# Surrogate-model predictions for known or invented materials (not calculations)

amorphous SiO2/HfO2 with a mixed-oxide dipole layer (50% Al, 50% La, 3.6×10¹⁴ cations/cm²); ML-DFT (r2SCAN) (remark: a learned potential made the glass; this method failed a lab check; the HfO2 is largely crystalline); threshold-voltage change (ΔVTH): -0.351 V
Cu12Pt22W66 amorphous alloy; ML-DFT (r2SCAN) (remark: a learned potential made the glass; the modulus is about 15% above a fully relaxed glass's); elastic modulus (E): 191 GPa